| crystal | symmetry | functional | largest principal value of ωp [eV] |
|---|---|---|---|
| Mg2Pd8Al | C2/m, no. 12 | ML-DFT-r2SCAN | 4.59 |
| Sc5GaTe4 | I4/m | ML-DFT-r2SCAN | 3.51 |
| CaIn3Sn | P2_1/m, no. 11 | ML-DFT-r2SCAN | 5.03 |
| Hf3Ir4Sn | Pmmm, no. 47 | ML-DFT-r2SCAN | 6.35 |
| Zr5Sb3P | P6_3/mcm, no. 193 | ML-DFT-r2SCAN | 3.61 |
| Rh2IrAl | P4/mmm, no. 123 | ML-DFT-r2SCAN | 6.35 |
| Hf2ScAs | Immm, no. 71 | ML-DFT-r2SCAN | 4.03 |
| Te4FeLa3 | Pmm2, no. 25 | ML-DFT-r2SCAN | 1.71 |
| Zn4CuAu5 | P4/mmm, no. 123 | ML-DFT-r2SCAN | 8.90 |
| Mg5In12Ir2 | C2/m, no. 12 | ML-DFT-r2SCAN | 4.74 |
| V2Pt2Au | C2/c, no. 15 | ML-DFT-r2SCAN | 2.38 |
| TiTcSn4 | I4/mcm, no. 140 | ML-DFT-r2SCAN | 3.22 |
| Pd5Al4 | I4/m | ML-DFT-r2SCAN | 6.51 |
| Hf2CrNi9 | P4/mmm, no. 123 | ML-DFT-r2SCAN | 2.72 |
| Y3SbAs2 | Pnna, no. 52 | ML-r2SCAN+rVV10 | 1.84 |
| Pt2PdAl | Fmmm, no. 69 | ML-DFT-r2SCAN | 4.79 |
| Sr2Ca6Si3 | P-62m, no. 189 | ML-DFT-r2SCAN | 1.73 |
| CeSeOS2 | P4/nmm, no. 129 | ML-DFT-r2SCAN | 5.08 |
| Ta2VTe2Se4 | P3m1, no. 156 | ML-r2SCAN+rVV10 | 2.00 |
| AuPd4Ag2 | Cmmm, no. 65 | ML-DFT-r2SCAN | 5.93 |
| Ti4FeNi18Au | P4/mmm, no. 123 | ML-DFT-r2SCAN | 2.81 |
| Ag2Al3 | P-1 | ML-DFT-r2SCAN | 7.99 |
| Mg3Cu2Au | Pnma, no. 62 | ML-DFT-r2SCAN | 6.33 |
| Ca3Au4In2 | C2/m | ML-DFT-r2SCAN | 4.91 |
| SrPdSc4 | Cmcm, no. 63 | ML-DFT-r2SCAN | 2.61 |
| NiCoO4 | P2/m, no. 10 | ML-r2SCAN+U | 2.54 |
| Ca3ZnCu3 | C2/m, no. 12 | ML-DFT-r2SCAN | 4.18 |
| Zn2MoCu3 | P4/mmm, no. 123 | ML-DFT-r2SCAN | 6.81 |
| Y10Tl3Sb3 | P-62m, no. 189 | ML-r2SCAN+rVV10 | 1.59 |
| Fe2Rh3Mn2B4 | Fmmm, no. 69 | ML-DFT-r2SCAN | 3.08 |
| PdLa | P-6m2, no. 187 | ML-DFT-r2SCAN | 4.44 |
| Pt2AgGe4 | R-3m, no. 166 | ML-DFT-r2SCAN | 6.21 |